{"compound": "Na2TlLiF6", "space_group": "R3", "method": "ML-r2SCAN meta-GGA", "conduction-band effective mass [m_0]": 0.89}
{"compound": "Ge6SiO8", "space_group": "F-43m", "method": "ML-r²SCAN+rVV10", "conduction-band effective mass [m_0]": 0.78}
{"compound": "P3C5S2", "space_group": "P-1", "method": "ML-r²SCAN+rVV10", "conduction-band effective mass [m_0]": 1.10}
{"compound": "Cu(C4H4N2)(OCN)", "space_group": "P-1", "method": "ML-r²SCAN+rVV10", "conduction-band effective mass [m_0]": 3.7}
{"compound": "Cs3Rb3In2S3O3", "space_group": "Cm", "method": "ML-r²SCAN+rVV10", "conduction-band effective mass [m_0]": 0.39}
{"compound": "Rb2Li2SiS4", "space_group": "P-1", "method": "ML-r²SCAN+rVV10", "conduction-band effective mass [m_0]": 0.62}
{"compound": "CaTlI3", "space_group": "Cmcm", "method": "ML-r²SCAN+rVV10", "conduction-band effective mass [m_0]": 0.65}
{"compound": "InPtFeO5", "space_group": "P21", "method": "ML-r²SCAN+U", "conduction-band effective mass [m_0]": 2.68}
{"compound": "SnRhF7", "space_group": "C2221", "method": "ML-r2SCAN meta-GGA", "conduction-band effective mass [m_0]": 2.47}
{"compound": "Cr2Ti6La3Ca3O24", "space_group": "P1", "method": "ML-r²SCAN+U", "conduction-band effective mass [m_0]": 3.3}
{"compound": "Sc2K2B2TeO10", "space_group": "C2/c", "method": "ML-r2SCAN meta-GGA", "conduction-band effective mass [m_0]": 0.99}
{"compound": "Sn2OF5", "space_group": "C2/m", "method": "ML-r2SCAN meta-GGA", "conduction-band effective mass [m_0]": 0.61}
{"compound": "TlCs3As2", "space_group": "Ibam", "method": "ML-r²SCAN+rVV10", "conduction-band effective mass [m_0]": 0.259}
{"compound": "KCs2As6I3O24", "space_group": "C2/m", "method": "ML-r2SCAN meta-GGA", "conduction-band effective mass [m_0]": 1.12}
{"compound": "TbCu(SeO4)(OH)3", "space_group": "Pnma", "method": "ML-r2SCAN meta-GGA", "conduction-band effective mass [m_0]": 16.3}
{"compound": "Sr2CsPO5", "space_group": "Immm", "method": "ML-r2SCAN meta-GGA", "conduction-band effective mass [m_0]": 0.54}
{"compound": "C8H9NO9Zn", "space_group": "P-1", "method": "ML-r²SCAN+rVV10", "conduction-band effective mass [m_0]": 6.2}
{"compound": "Ba5Rb3Cs2As5S20", "space_group": "Pca21", "method": "ML-r²SCAN+rVV10", "conduction-band effective mass [m_0]": 1.21}
{"compound": "CsHoCdTe3", "space_group": "Cmcm", "method": "ML-r²SCAN+rVV10", "conduction-band effective mass [m_0]": 0.56}
{"compound": "C14H8Hg2N2O10", "space_group": "P21/c", "method": "ML-r²SCAN+rVV10", "conduction-band effective mass [m_0]": 5.1}
{"compound": "RbPSeS2", "space_group": "Immm", "method": "ML-r²SCAN+rVV10", "conduction-band effective mass [m_0]": 0.85}
{"compound": "C7H9ClN4O2", "space_group": "P-1", "method": "ML-r²SCAN+rVV10", "conduction-band effective mass [m_0]": 6.3}
{"compound": "Ga2(HPO3)3 (gallium phosphite)", "space_group": "P63/m", "method": "ML-r2SCAN meta-GGA", "conduction-band effective mass [m_0]": 0.87}
{"compound": "SnAg2Nb3Ti2NaO15", "space_group": "C2/c", "method": "ML-r2SCAN meta-GGA", "conduction-band effective mass [m_0]": 1.36}
{"compound": "Tl3SbS3", "space_group": "P1", "method": "ML-r²SCAN+rVV10", "conduction-band effective mass [m_0]": 0.49}
{"compound": "CdMgS2", "space_group": "R3m", "method": "ML-r²SCAN+rVV10", "conduction-band effective mass [m_0]": 0.232}
{"compound": "Ba3U2V2PbO12", "space_group": "P1", "method": "ML-r²SCAN+U", "conduction-band effective mass [m_0]": 10.3}
{"compound": "Hg6Zn3VTe3O20", "space_group": "P-1", "method": "ML-r²SCAN+U", "conduction-band effective mass [m_0]": 0.34}
{"compound": "C20H38N2O8", "space_group": "P-1", "method": "ML-r²SCAN+rVV10", "conduction-band effective mass [m_0]": 6.1}
{"compound": "C13H11NO", "space_group": "P-1", "method": "ML-r²SCAN+rVV10", "conduction-band effective mass [m_0]": 5.5}
{"compound": "RbFrSb2As4O16", "space_group": "P1", "method": "ML-r2SCAN meta-GGA", "conduction-band effective mass [m_0]": 0.53}
{"compound": "Ga2GeS", "space_group": "I-42d", "method": "ML-r²SCAN+rVV10", "conduction-band effective mass [m_0]": 0.098}